These calculated values have been blurred a little, so none is exact

wurtzite AlN (P63mc), S substituting for N next to a Si_Al substitution
functional: approximate HSE06
transition level above valence band (+1/0): 4.39 eV

rhombohedral LaAlO3, F in place of one O atom paired with substitutional N on the O sublattice
functional: approximate HSE06
remark: the host may rearrange around F_O–N_O(+3); the host may rearrange around F_O–N_O(+2)
transition level above valence band (+3/+2): 1.54 eV

beta-Si3N4, C at a N site paired with substitutional Mg on the Si sublattice
functional: approximate HSE06
remark: C_N–Mg_Si(+3) can rearrange into a lower defect; C_N–Mg_Si can rearrange into a lower defect
+3/+2 level relative to the VBM: -0.08 eV

alpha-Al2O3, nearest-neighbour configuration of Si substituting for Al and one Zn atom in place of a host Al atom
functional: approximate HSE06
(+1/0) level measured from the valence band maximum: 0.05 eV

β-Ga2O3, Ca at a Ga site paired with a Mg atom occupying a Ga site
functional: approximate HSE06
remark: the host may rearrange around Ca_Ga–Mg_Ga(+1)
ε(+1/0) above the valence band maximum: 0.83 eV

monoclinic HfO2, 1NN complex of the Sr_Hf substitutional defect with the Cu_i defect
functional: approximate HSE06
thermodynamic +1/0 level above the valence band: 1.24 eV

Hf0.5Zr0.5O2 in hafnia's polar orthorhombic form, with Hf and Zr in alternate (001) planes, W_Hf substitutional defect directly beside a single Sc atom replacing Hf
functional: approximate HSE06
remark: some electrons of Sc_Hf–W_Hf(-4) may be the host's own; some electrons of Sc_Hf–W_Hf(-5) may be the host's own
-4/-5 level, VBM-referenced: 5.28 eV

α-quartz SiO2 (P3221), sulfur in place of one oxygen atom paired with interstitial copper
functional: approximate HSE06
remark: S_O–Cu_i(+2) is lower with its parts further apart
ε(+2/+1) − E_V: 1.44 eV

bromellite (BeO), O vacancy and Li at a site normally held by Be side by side
functional: approximate HSE06
remark: Li_Be–v_O(-3) is lower with its parts further apart; some electrons of Li_Be–v_O(-4) may be the host's own; Li_Be–v_O(-4) has rearranged away from the named sites; Li_Be–v_O(-4) may not be converged
-3/-4 charge-state transition energy above the VBM: 9.45 eV

bulk 2H-WSe2, Mo in place of one W atom next to N substituting for Se
functional: approximate HSE06
0/-1 level relative to the VBM: 0.03 eV

silicon, S on Si's site
functional: approximate HSE06
(+1/0) level measured from the valence band maximum: 0.9 eV

zinc-blende SiGe, C in place of one Si atom paired with a vacancy on the Si site, an ordered alloy
functional: approximate HSE06
remark: C_Si–v_Si(0) can rearrange into a lower defect; C_Si–v_Si can rearrange into a lower defect
transition level above valence band (+1/0): 0 eV

C-type Y2O3, Al on Y's site
functional: approximate HSE06
transition level above valence band (0/-1): 5.22 eV

InGaZnO4 (P2/m), nearest-neighbor pair of a Zn vacancy and N replacing an O atom, an ordered alloy
functional: approximate HSE06
remark: N_O–v_Zn(+3) can rearrange into a lower defect; the host may rearrange around N_O–v_Zn(+3); N_O–v_Zn(+2) can rearrange into a lower defect; the host may rearrange around N_O–v_Zn(+2); N_O–v_Zn can rearrange into a lower defect
ε(+3/+2) above the valence band maximum: 1.73 eV

anatase TiO2, Nb on Ti's site next to a vacancy of Ti
functional: approximate HSE06
remark: the host may rearrange around Nb_Ti–v_Ti(+1)
ε(+1/-3) − E_V: 1.94 eV

2H-MoS2, nearest-neighbour pair of a single S vacancy and the N-on-S substitution
functional: approximate HSE06
+1/0 ionization level above the VBM: 0.45 eV